Surrogate-model predictions for materials that may not exist.

an ML model of a dielectric-dependent hybrid + SOC gives a K0.5Ag0.5Ta0.75Nb0.25O3/BiScO3 heterostructure, pseudomorphic on LaSc0.75In0.25O3(001) (remark: this method failed a lab check) a conduction band step from K0.5Ag0.5Ta0.75Nb0.25O3 to BiScO3 of 0.7 eV. an ML model of a dielectric-dependent hybrid + SOC predicts that β-Al0.25Ga1.75O3/β-Lu0.75In0.25GaO3 on β-Ga2O3(−201) (remark: this method failed a lab check) has a conduction band step from β-Al0.25Ga1.75O3 to β-Lu0.75In0.25GaO3 of 0.3 eV. an ML model of a dielectric-dependent hybrid + SOC predicts that a SrSnxGe1−xO3 (x = 0.75)/BiScO3 heterostructure, pseudomorphic on La0.5Bi0.5GaO3(001) (remark: this method failed a lab check) has a conduction band step from SrSn0.75Ge0.25O3 to BiScO3 of 0.8 eV. an ML model of a dielectric-dependent hybrid + SOC gives a β-(AlxIn1−x)2O3 (x = 0.75)/β-AlInxGa1−xO3 (x = 0.25) heterostructure, pseudomorphic on β-In0.25Ga1.75O3(010) (remark: this method failed a lab check) a conduction band step from β-Al1.5In0.5O3 to β-AlIn0.25Ga0.75O3 of -0.2 eV. an ML model of a dielectric-dependent hybrid + SOC predicts that Ba0.5Pb0.5Hf0.25Ti0.75O3/CaSnO3 on La0.5Y0.5Al0.25Lu0.75O3(001) (remark: this method failed a lab check) has a conduction band step from Ba0.5Pb0.5Hf0.25Ti0.75O3 to CaSnO3 of 0.6 eV. an ML model of a dielectric-dependent hybrid + SOC predicts that a NaTaO3/Ba0.5Pb0.5Zr0.75Ti0.25O3 heterostructure, pseudomorphic on Ba0.5Ca0.5GeO3(001) (remark: this method failed a lab check) has a conduction band step from NaTaO3 to Ba0.5Pb0.5Zr0.75Ti0.25O3 of 0.1 eV. an ML model of a dielectric-dependent hybrid + SOC predicts that PbTiO3/PbZr0.5Sn0.5O3 on NaTa0.25Sb0.75O3(001) (remark: this method failed a lab check) has a conduction band step from PbTiO3 to PbZr0.5Sn0.5O3 of 0.4 eV. an ML model of a dielectric-dependent hybrid + SOC gives a LaxBi1−xLuO3 (x = 0.5)/KxAg1−xTaO3 (x = 0.5) heterostructure, pseudomorphic on LaScO3(001) (remark: this method failed a lab check) a conduction band step from La0.5Bi0.5LuO3 to K0.5Ag0.5TaO3 of -1.2 eV. an ML model of a dielectric-dependent hybrid + SOC predicts that a BaHfxTi1−xO3 (x = 0.75)/SrHfO3 heterostructure, pseudomorphic on BiAl0.25Sc0.75O3(001) (remark: this method failed a lab check) has a conduction band step from BaHf0.75Ti0.25O3 to SrHfO3 of 1.6 eV. an ML model of a dielectric-dependent hybrid + SOC gives an AgNbO3/BaxCa1−xTiO3 (x = 0.5) heterostructure, pseudomorphic on SrTiO3(001) (remark: this method failed a lab check) a conduction band step from AgNbO3 to Ba0.5Ca0.5TiO3 of 0.6 eV. an ML model of a dielectric-dependent hybrid + SOC gives a β-Al1.5In0.25Ga0.25O3/β-AlxIn1−xGaO3 (x = 0.75) heterostructure, pseudomorphic on β-Lu0.75Ga1.25O3(010) (remark: this method failed a lab check) a conduction band step from β-Al1.5In0.25Ga0.25O3 to β-Al0.75In0.25GaO3 of -0.4 eV. an ML model of a dielectric-dependent hybrid + SOC gives a β-BixSc1−xGaO3 (x = 0.5)/β-(InxSc1−x)2O3 (x = 0.125) heterostructure, pseudomorphic on β-In0.25Ga1.75O3(010) (remark: this method failed a lab check) a conduction band step from β-Bi0.5Sc0.5GaO3 to β-In0.25Sc1.75O3 of 1.1 eV.